KPrO2 [I41/amd, tetragonal], 300 K by ML-r2SCAN meta-GGA => median lifetime (heat carriers) 13.8 ps
ordered Al0.25Ga1.75Te3 [Imm2, orthorhombic], 300 K by ML-r2SCAN+rVV10 => median lifetime (heat carriers) 31.3 ps